Surrogate-model predictions

β-Ga2O3 (C2/m), complex of a Cd atom occupying a Ga site and Zn substituting for Ga | estimated HSE06 (remark: shallow levels aren't counted) | ε(+1/0) − E_V 0.65 eV